A fitted model's guesses (not calculations)

amorphous Ga16Se84 / an ML model of a learned potential / ρ: 4.3 g/cm3
SrPtTeO6 (space group #149) / ML-HSE06 hybrid DFT / predicted Eg: 4.1 eV
LaMg4Al7In4 (space group #63) / ML-r2SCAN meta-GGA / bulk modulus B: 58 GPa
Cr3Ir3Rh6W2 (space group #71), (130)-oriented surface / ML-DFT (PBEsol) / WF: 4.8 eV